Machine-learning estimates, not calculations

We ran surrogate DFT-HSE06 on interstitial Li next to interstitial Mn in monoclinic HfO2 [P21/c] (remark: shallow levels aren't counted) and found that its transition level above valence band (0/-1) is 5.45 eV.